Machine-learning estimates, not calculations

| Crystal | Method | Remark | W_sep [J/m2] |
|---|---|---|---|
| Fm-3m Li2S(110) on P42/mnm SnO2(100) | estimated r2SCAN+rVV10 | - | 0.83 |
| film of cubic Sr3SnO(100) on hexagonal ZrB2(11-20) | estimated r2SCAN+rVV10 | - | 1.95 |
| Cd(0001) in contact with YB2(10−11) (aluminium diboride structure) | estimated r2SCAN+rVV10 | this method has passed no lab check, and failed one on pairs that react | 1.67 |
| film of face-centered cubic Ac(110) on cubic InP(110) | estimated r2SCAN+rVV10 | this method failed a lab check: work of separation | 2.17 |
| film of cubic LuS(100) on cubic ScAl3(110) | estimated r2SCAN+rVV10 | - | 1.31 |
| film of NaCl-type TbAs(100) on monoclinic TaSb2(20-1) | estimated r2SCAN+rVV10 | - | 0.84 |
| film of face-centered cubic Pt(111) on CsCl-type PrMg(110) | estimated r2SCAN+rVV10 | - | 4.14 |
| R-3m Bi2Se3(0001) on P42/nmc ZrO2(100) | estimated r2SCAN+rVV10 | - | 0.48 |